Estimates for ideal, clean interfaces

Pm-3m ZrIr3(111) on Pm-3m TbZn(110) by ML-r²SCAN+rVV10 -> work of separation 3.84 J/m^2
Sr(111) on Ta-ended TaN(10−11) (tungsten carbide structure) by ML-r²SCAN+rVV10 (remark: this method has passed no lab check, and failed one on pairs that react) -> work of separation 1.98 J/m^2
WC (10-10)/KCl (100) stack by ML-r²SCAN+rVV10 (remark: this method failed a lab check: work of separation) -> work of separation 0.39 J/m^2
LaPb3 (100)/ZnV2O6 (10-1) stack by ML-r²SCAN+rVV10 (remark: this method failed a lab check: work of separation) -> work of separation 1.68 J/m^2
Ir (100)/BaS3 (101) stack by ML-r²SCAN+rVV10 (remark: this method failed a lab check: work of separation) -> work of separation 2.28 J/m^2
I-42d CuGaS2(110) on Pbcn Rh2S3(010) by ML-r²SCAN+rVV10 -> work of separation 0.7 J/m^2
R-3m HgIn(01-12) on P21/m HfTe3(001) by ML-r²SCAN+rVV10 -> work of separation 0.67 J/m^2
P-3m1 Tm2O2S(0001) on P63/mmc WSe2(0001) by ML-r²SCAN+rVV10 -> work of separation 0.37 J/m^2